Approximate values from a learned model for real and hypothetical materials (not first-principles results):

We ran ML-HSE on C6H14N4O8Se2 in Cc, #9 and found that its predicted smallest direct gap is 4.51 eV.

We ran ML-r²SCAN on Na2TcO3F3 in P31m, #157 and found that its predicted smallest direct gap is 3.35 eV.

We ran ML-HSE on Rb2HgSiTe4 in I-42m and found that its predicted smallest direct gap is 1.72 eV.

When FrNa(NH2)2 in P6222, #180 is calculated with ML-HSE, the predicted smallest direct gap is 2.92 eV.

When CuAlZn2 in P-421m, #113 is calculated with ML-r2SCANh, the predicted smallest direct gap is 0.85 eV.

We ran ML-HSE on Rb2ScCl7 in C2/c and found that its predicted smallest direct gap is 3.98 eV.

When Sr2FeCuSn2Se3O3 in P-1 is calculated with ML-r2SCAN+U, the predicted smallest direct gap is 0.98 eV.

When KSiO3 in Pc, #7 is calculated with ML-r2SCAN+U, the predicted smallest direct gap is 4.43 eV.

We ran ML-r2SCAN+U on Ti4O3F9 in C2, #5 and found that its predicted smallest direct gap is 0.61 eV.

When Fr4AcOsF11 in P1 is calculated with ML-r²SCAN, the predicted smallest direct gap is 0.82 eV.

We ran ML-HSE on VBiTi(FeO4)2(SO4) in Cc, #9 and found that its predicted smallest direct gap is 3.44 eV.

We ran ML-HSE on Ba4Zr3S10 in P21/c, #14 and found that its predicted smallest direct gap is 1.74 eV.

When Y2SO5 in C2/m, #12 is calculated with ML-r2SCAN+rVV10, the predicted smallest direct gap is 4.29 eV.

When Ga2Mo4O9 in P-3, #147 is calculated with ML-r2SCAN+U, the predicted smallest direct gap is 2.89 eV.

When LaBiSnSe5 in I4/mmm is calculated with ML-r2SCAN+rVV10, the predicted smallest direct gap is 0.71 eV.

We ran ML-HSE on Rb2GeI2Cl4 in I4/mmm, #139 and found that its predicted smallest direct gap is 1.49 eV.